Estimated by a model fitted to DFT

theta-Al2O3, S substitutional on O next to a Na substitutional on Al by estimated hybrid DFT (HSE06) (remark: shallow levels aren't counted) => (−1/−2) double acceptor level above the valence band 2.79 eV
o-HfO2 in Pca2_1, No. 29, W substitutional on Hf next to a Se substitutional on O by ML-estimated hybrid DFT (HSE06) (remark: shallow levels aren't counted) => (0/−1) acceptor level above the valence band 4.62 eV